Estimated by a model fitted to DFT

* K₂MgH₄ (001) [I4/mmm] with a TaSi₂ (0001) [P6₄22] overlayer: surrogate r2SCAN+rVV10 (remark: this method failed a lab check: work of separation) ideal work of separation 1.03 J/m^2